Machine-learning estimates, not calculations

Formula; Symmetry; System; Method; Result
HfSiO4; I41/amd; Te_O–V_O complex with charge 0, zircon-type; ML-estimated HSE06; migration barrier 4.32 eV
zinc-blende ZnS; -; Mo_int^+3; ML-predicted HSE06; migration barrier 1.43 eV
bixbyite Sc2O3; -; Ca_Sc-V_Sc pair [-4]; ML-predicted HSE06; hopping barrier for long-range diffusion 2.58 eV
4H-SiC; -; Lu_i(+3); ML-estimated r2SCAN; migration barrier 2.36 eV
Ag; -; F on interstitial sites, fcc; ML-predicted r2SCAN; hopping barrier for long-range diffusion 0.32 eV
NiSi2; Fm-3m; W_Si + V_Si complex, fluorite-type; ML-estimated r2SCAN; migration barrier 1.87 eV
wurtzite AlN; -; Ta on interstitial sites in charge state 0; ML-estimated r2SCAN; rate-limiting migration barrier 1.68 eV
YOF; R-3m; Sb migration by the interstitial mechanism, rhombohedral, charge +1; estimated r2SCAN; long-range migration barrier 1.5 eV
GeO2; P42/mnm; vacancy-mediated Ga diffusion, rutile, on Ge's site, paired with a vacancy of Ge, charge -5; surrogate r2SCAN; migration enthalpy 2.5 eV
Ge; -; vacancy-assisted Sb on Ge sites (with V_Ge), q = 0, diamond-cubic; ML-predicted r2SCAN; diffusion barrier 0.91 eV
HfO2; P21/c; interstitial Re diffusion, monoclinic, charge +3; surrogate HSE06; migration barrier 3.25 eV
GaP; F-43m; Nb on the Ga site paired with a Ga vacancy, q = -1, zinc-blende; estimated r2SCAN; rate-limiting migration barrier 2.17 eV
zinc-blende AlAs; -; C(As) diffusing via V(As) in the -2 charge state; ML-predicted r2SCAN; migration energy 2.56 eV
CaF2; Fm-3m; mobile interstitial Hf [+2], fluorite-type; ML-r2SCAN; energy barrier for diffusion (excluding formation) 2.19 eV
TiO2; -; Zn(Ti) diffusing via V(Ti) [-6], anatase; ML-r2SCAN; activation energy for migration 2.05 eV
Al2O3; -; mobile interstitial Te carrying total charge 0, corundum; ML-predicted r2SCAN; migration barrier 1.47 eV
La2O3; -; C on the La site paired with a La vacancy in the -2 charge state, hexagonal; ML-estimated r2SCAN; activation energy for migration 1.55 eV
ZnTe; F-43m; S in interstitial configuration in charge state -2, zinc-blende; surrogate r2SCAN; hopping barrier for long-range diffusion 1.22 eV
bixbyite Y2O3; -; Hf atom at an interstitial site with charge +2; ML-r2SCAN; energy barrier for diffusion (excluding formation) 2.15 eV
zinc-blende CdTe; -; B_i carrying total charge -1; ML-estimated r2SCAN; migration barrier 0.76 eV
GaN; P63mc; I_int in charge state -1, wurtzite; ML-HSE06; migration energy 1.3 eV
garnet Y3Al5O12; -; +3 state of interstitial As atoms; estimated HSE06; kinetic barrier to long-range diffusion 1.14 eV
β-Ga2O3; -; diffusing Sn interstitials carrying total charge 0; estimated r2SCAN; long-range migration barrier 0.53 eV
monoclinic ZrO2; -; +1 state of N_int; ML-estimated r2SCAN; migration barrier 2.29 eV